Estimates for ideal, clean interfaces

formula; method; remark; work of separation [J m⁻²]
Ta-ended ε-TaN-type TaN(0001)/TiAl(101) interface; ML-r²SCAN+rVV10; this method has passed no lab check, and failed one on pairs that react; 4.9
tetragonal TiAl₃(101) on top of cubic GaSb(110); ML-r²SCAN+rVV10; this method failed a lab check: work of separation; 2
orthorhombic YCuS₂(100) on top of tetragonal AgLaOS(102); ML-r²SCAN+rVV10; -; 1
Fm-3m ZrN(100) on Pm-3n Cr3Si(110); ML-r²SCAN+rVV10; -; 3.7
hexagonal Hf₅Al₃N(10-10) on top of antifluorite K₂Te(110); ML-r²SCAN+rVV10; this method failed a lab check: work of separation; 0.9
CaF2-type NiSi₂(111) on top of orthorhombic SrZnO₂(001); ML-r²SCAN+rVV10; this method failed a lab check: work of separation; 1.8
Pnma Cr3C2(100) on Fm-3m Rh(100); ML-r²SCAN+rVV10; -; 5.1
tetragonal FeNi(101) on top of pyrite-type PdAs₂(110); ML-r²SCAN+rVV10; -; 2.5
body-centered cubic W(110) on top of orthorhombic SrCaSi(100); ML-r²SCAN+rVV10; this method failed a lab check: work of separation; 1.2
orthorhombic Cr₃C₂(001) on top of bcc Cr(110); ML-r²SCAN+rVV10; -; 5
Fm-3m Cu(110) on P63/m Nb3Se4(11-20); ML-r²SCAN+rVV10; -; 1.3
hexagonal MoTe₂(0001) on top of orthorhombic KO(111); ML-r²SCAN+rVV10; -; 0.3
RhSi(001)/Ir(111) interface; ML-r²SCAN+rVV10; this method has passed no lab check, and failed one on pairs that react; 3.7
hexagonal Zr₅Ge₃(0001) on top of trigonal La₂O₂Se(0001); ML-r²SCAN+rVV10; this method failed a lab check: work of separation; 1.7
trigonal Sb₂Te(0001) on top of tetragonal Sn(110); ML-r²SCAN+rVV10; -; 0.5
cubic YZn(110) on top of orthorhombic InGaN₂(010) [wurtzite (10-10)]; ML-r²SCAN+rVV10; this method failed a lab check: work of separation; 2.6
D03-ordered Fe₃Al(100) on top of cubic ScPdSb(100); ML-r²SCAN+rVV10; this method failed a lab check: work of separation; 2.5
A15 Cr₃Si(111) on top of hexagonal Ti₂InN(0001); ML-r²SCAN+rVV10; -; 5.3
Cmcm CrB(010) on Pm-3m PbTiO3(110); ML-r²SCAN+rVV10; this method failed a lab check: work of separation; 2.4
hexagonal MoN(10-10) on top of hexagonal close-packed Os(0001); ML-r²SCAN+rVV10; -; 4.2
NaCl-type PaAs(100) on top of tetragonal AlGaAs₂(001) [zincblende (100)]; ML-r²SCAN+rVV10; this method failed a lab check: work of separation; 1.6
Pnma TiB(001) on P63/mmc Dy(0001); ML-r²SCAN+rVV10; -; 3.6
half-Heusler LiAlGe(110) on top of hexagonal BaAgSb(10-10); ML-r²SCAN+rVV10; -; 0.8
face-centered cubic Pb(100) on top of cubic BeSe(100); ML-r²SCAN+rVV10; this method failed a lab check: work of separation; 0.6